# Output of a DFT surrogate (not simulated directly)

When crystalline TaAlN2 on amorphous ZrO2 is calculated with ML-r2SCAN (remark: a learned potential made the glass), the work per unit area to separate the interface without relaxation is 2.73 J/m^2. When crystalline V₃TaN₄ in contact with a-Al₂O₃, with 4.5 interfacial O atoms per nm² is calculated with ML-r2SCAN (remark: a learned potential made the glass), the work per unit area to separate the interface without relaxation is 3.02 J/m^2. When largely disordered PtAu on amorphous HfO2 with 2 O/nm² between them is calculated with ML-r2SCAN (remark: a learned potential made the glass), the work per unit area to separate the interface without relaxation is 1.91 J/m^2. We ran ML-r2SCAN on Pt3Mg on amorphous SiO2 (remark: a learned potential made the glass) and found that its work per unit area to separate the interface without relaxation is 1.05 J/m^2. We ran ML-r2SCAN on TiHf on amorphous HfO2 (remark: a learned potential made the glass) and found that its work per unit area to separate the interface without relaxation is 4.12 J/m^2. When Ta₃In in contact with a-Al₂O₃, with 7 interfacial O atoms per nm² is calculated with ML-r2SCAN (remark: a learned potential made the glass), the work per unit area to separate the interface without relaxation is 1.87 J/m^2. When crystalline NbAl in contact with a-Al₂O₃, with 2 interfacial O atoms per nm² is calculated with ML-r2SCAN (remark: a learned potential made the glass), the work per unit area to separate the interface without relaxation is 2.24 J/m^2. When HfMg in contact with a-Al₂O₃, with 4.5 interfacial O atoms per nm² is calculated with ML-r2SCAN (remark: a learned potential made the glass), the work per unit area to separate the interface without relaxation is 2.77 J/m^2. When crystalline CrMo in contact with a-ZrO₂ is calculated with ML-r2SCAN (remark: a learned potential made the glass), the work per unit area to separate the interface without relaxation is 2.95 J/m^2. We ran ML-r2SCAN on largely disordered Tl₃Hf in contact with a-HfSiO₄ (remark: a learned potential made the glass) and found that its work per unit area to separate the interface without relaxation is 0.91 J/m^2. We ran ML-r2SCAN on crystalline Bi₃Ir in contact with a-HfO₂ (remark: a learned potential made the glass) and found that its work per unit area to separate the interface without relaxation is 0.28 J/m^2. When Ba₃Hf in contact with a-Al₂O₃, with 4.5 interfacial O atoms per nm² is calculated with ML-r2SCAN (remark: a learned potential made the glass), the work per unit area to separate the interface without relaxation is 2.47 J/m^2. When crystalline MgRh in contact with a-ZrO₂ is calculated with ML-r2SCAN (remark: a learned potential made the glass), the work per unit area to separate the interface without relaxation is 2.86 J/m^2. We ran ML-r2SCAN on Fe₃Ni in contact with a-ZrO₂ (remark: a learned potential made the glass) and found that its work per unit area to separate the interface without relaxation is 2.13 J/m^2. When Pb₃Ni in contact with a-HfSiO₄ is calculated with ML-r2SCAN (remark: a learned potential made the glass), the work per unit area to separate the interface without relaxation is 0.15 J/m^2. When CaIn in contact with a-ZrO₂ is calculated with ML-r2SCAN (remark: a learned potential made the glass), the work per unit area to separate the interface without relaxation is 2.73 J/m^2. When Y₃Zn in contact with a-HfO₂, with 2 interfacial O atoms per nm² is calculated with ML-r2SCAN (remark: a learned potential made the glass), the work per unit area to separate the interface without relaxation is 3.94 J/m^2. We ran ML-r2SCAN on Ta₃Tc in contact with a-SiO₂ (remark: a learned potential made the glass) and found that its work per unit area to separate the interface without relaxation is 2.35 J/m^2. We ran ML-r2SCAN on BaTa in contact with a-HfO₂ (remark: a learned potential made the glass) and found that its work per unit area to separate the interface without relaxation is 2.33 J/m^2. When NiSc on amorphous Al2O3 is calculated with ML-r2SCAN (remark: a learned potential made the glass), the work per unit area to separate the interface without relaxation is 3.20 J/m^2. We ran ML-r2SCAN on crystalline Cd₃AlN₄ in contact with a-HfSiO₄, with 2 interfacial O atoms per nm² (remark: a learned potential made the glass) and found that its work per unit area to separate the interface without relaxation is 2.02 J/m^2. When Nb₃La in contact with a-ZrO₂ is calculated with ML-r2SCAN (remark: a learned potential made the glass), the work per unit area to separate the interface without relaxation is 3.05 J/m^2. When Zn₃Fe in contact with a-SiO₂ is calculated with ML-r2SCAN (remark: a learned potential made the glass), the work per unit area to separate the interface without relaxation is 0.15 J/m^2. We ran ML-r2SCAN on largely disordered ZrHf in contact with a-Al₂O₃ (remark: a learned potential made the glass) and found that its work per unit area to separate the interface without relaxation is 4.22 J/m^2. When crystalline HfNbC2 on amorphous ZrO2 with 4.5 O/nm² between them is calculated with ML-r2SCAN (remark: a learned potential made the glass), the work per unit area to separate the interface without relaxation is 4.00 J/m^2. We ran ML-r2SCAN on NbTi in contact with a-HfO₂ (remark: a learned potential made the glass) and found that its work per unit area to separate the interface without relaxation is 3.72 J/m^2. We ran ML-r2SCAN on NbW in contact with a-Al₂O₃, with 2 interfacial O atoms per nm² (remark: a learned potential made the glass) and found that its work per unit area to separate the interface without relaxation is 2.54 J/m^2. We ran ML-r2SCAN on largely disordered NbPt in contact with a-Al₂O₃ (remark: a learned potential made the glass) and found that its work per unit area to separate the interface without relaxation is 3.03 J/m^2. We ran ML-r2SCAN on Mn₃Rh in contact with a-HfO₂ (remark: a learned potential made the glass) and found that its work per unit area to separate the interface without relaxation is 2.34 J/m^2. When VPb in contact with a-HfO₂ is calculated with ML-r2SCAN (remark: a learned potential made the glass), the work per unit area to separate the interface without relaxation is 0.47 J/m^2. When TiRe in contact with a-HfO₂, with 4.5 interfacial O atoms per nm² is calculated with ML-r2SCAN (remark: a learned potential made the glass), the work per unit area to separate the interface without relaxation is 3.89 J/m^2. When Sn₃Ta in contact with a-HfO₂ is calculated with ML-r2SCAN (remark: a learned potential made the glass), the work per unit area to separate the interface without relaxation is 0.54 J/m^2.